# Output of a DFT surrogate for real and hypothetical materials

melt-quenched amorphous (BaO)0.58(TiO2)0.31(SiO2)0.11 by ML-r²SCAN+rVV10 (remark: a learned potential made the glass) => modulus of elasticity 51 GPa
Ge2As2S5 (space group P-3m1, No. 164) by ML-r²SCAN+D4 => predicted E_gap 0.6 eV
IrAgGaLa4Sr4 (space group C2/m, No. 12) by ML-r2SCAN => incompressibility 24 GPa
melt-quenched amorphous Si0.86Sc0.1Ta0.04O1.199N0.514 by an ML model of a learned potential => volumetric mass density 2.9 g/cc